Estimated by a model fitted to DFT

Q: What does ML-predicted r2SCAN+rVV10 give for ZrTe₅ (021) on a NbB₂ (0001) substrate?
A: The interfacial work of separation is 2.41 J m⁻².

Task: estimate the ML-predicted r2SCAN+rVV10 result for Cu₃Au (110) on a Pd₂B (010) substrate.
Answer: interfacial work of separation 2.93 J m⁻²